* BaAg₅(0001)/Rb₂CaH₄(001) junction: ML-r²SCAN+rVV10 (remark: this method failed a lab check) work of separation 0.53 J/m²
* TiS₂(0001)/YSF(0001) junction: ML-r²SCAN+rVV10 (remark: this method failed a lab check) work of separation 0.28 J/m²
* I41md NbP(103) on I4/mmm Ca4Bi2O(001), fit 2: ML-r²SCAN+rVV10 (remark: this method failed a lab check) work of separation 0.97 J/m²
* ZrSi₂(001)/Cu(111) junction, coincidence cell 2: ML-r²SCAN+rVV10 (remark: this method failed a lab check) work of separation 2.89 J/m²
* Ti₂AlC(0001)/ZnSe(110) junction: ML-r²SCAN+rVV10 (remark: this method failed a lab check) work of separation 2.61 J/m²
* LaRh(111)/SnSe(010) (Cmcm) junction: ML-r²SCAN+rVV10 (remark: this method failed a lab check) work of separation 1.50 J/m²
* Pnma CaSnO3(010) on Pnma YCrTe3(001): ML-r²SCAN+rVV10 (remark: this method failed a lab check) work of separation 1.31 J/m²
* R-3m KLuS2(10-14) on F-43m ZnS(110): ML-r²SCAN+rVV10 (remark: this method failed a lab check) work of separation 0.59 J/m²
* Fm-3m TiN(100) on F-43m InSb(110): ML-r²SCAN+rVV10 (remark: this method failed a lab check) work of separation 0.70 J/m²
* I4/mmm MoSi2(110) on F-43m ZnSe(111)A, fit 2: ML-r²SCAN+rVV10 (remark: this method failed a lab check) work of separation 1.12 J/m²
* Cu₃Au(111)/K₂PtS₂(011) junction: ML-r²SCAN+rVV10 (remark: this method failed a lab check) work of separation 0.68 J/m²
* C2/m SrBi2O4(100) on P4/nmm BaZrN2(001): ML-r²SCAN+rVV10 (remark: this method failed a lab check) work of separation 0.45 J/m²
* Fd-3m Si(100) on Fm-3m BaF2(110): ML-r²SCAN+rVV10 (remark: this method failed a lab check) work of separation 0.73 J/m²
* NiBr₂(0001)/MgNb₂O₆(100) junction: ML-r²SCAN+rVV10 (remark: this method failed a lab check) work of separation 0.34 J/m²
* Cu₆Sn₅(100)/MnS(100) junction: ML-r²SCAN+rVV10 (remark: this method failed a lab check) work of separation 0.80 J/m²
* ZrSe₃(001)/OsP₂(010) junction, coincidence cell 2: ML-r²SCAN+rVV10 (remark: this method failed a lab check) work of separation 0.46 J/m²
* cubic La₂O₃(110)/SrCaSi(001) junction: ML-r²SCAN+rVV10 (remark: this method failed a lab check) work of separation 1.19 J/m²
* LaB₆(111)/MgS(100) junction: ML-r²SCAN+rVV10 (remark: this method failed a lab check) work of separation 0.55 J/m²
* Ag₂BaGeS₄(110)/TiNiSn(110) junction, coincidence cell 2: ML-r²SCAN+rVV10 (remark: this method failed a lab check) work of separation 1.73 J/m²
* AlGaAs₂(001) [zincblende (100)]/TaBO₄(100) junction: ML-r²SCAN+rVV10 (remark: this method failed a lab check) work of separation 0.57 J/m²
* Fm-3m Al(100) on Fm-3m CaSe(100), fit 2: ML-r²SCAN+rVV10 (remark: this method failed a lab check) work of separation 0.53 J/m²
* CsCl(110)/NbAs(001) junction, coincidence cell 3: ML-r²SCAN+rVV10 (remark: this method failed a lab check) work of separation 0.87 J/m²
* SrWO₄(112)/La₂SiO₅(101̄) junction: ML-r²SCAN+rVV10 (remark: this method failed a lab check) work of separation 1.15 J/m²
* C2/m Ni3Sn4(001) on R-3 BaSnF6(11-20): ML-r²SCAN+rVV10 (remark: this method failed a lab check) work of separation 0.34 J/m²
* Al(110)/trigonal SiO₂(101̄1) junction, coincidence cell 2: ML-r²SCAN+rVV10 (remark: this method failed a lab check) work of separation 2.02 J/m²
* BaZnOS(010)/InP(110) junction: ML-r²SCAN+rVV10 (remark: this method failed a lab check) work of separation 0.55 J/m²
* PtSn(101̄1)/BiO₂(111) junction: ML-r²SCAN+rVV10 (remark: this method failed a lab check) work of separation 2.06 J/m²
* PtO₂(010)/rhombohedral Al₂O₃(0001) junction, coincidence cell 2: ML-r²SCAN+rVV10 (remark: this method failed a lab check) work of separation 1.32 J/m²
* CuBS₂(101)/Si(110) junction, coincidence cell 2: ML-r²SCAN+rVV10 (remark: this method failed a lab check) work of separation 1.55 J/m²
* TiN(100)/MgB₇(001) junction: ML-r²SCAN+rVV10 (remark: this method failed a lab check) work of separation 1.85 J/m²
* Bi₂TeO₅(100)/Pt₂Si₃(0001) junction: ML-r²SCAN+rVV10 (remark: this method failed a lab check) work of separation 1.42 J/m²
* AlInP₂(100) [zincblende (110)]/rhombohedral Ga₂O₃(0001) junction: ML-r²SCAN+rVV10 (remark: this method failed a lab check) work of separation 1.31 J/m²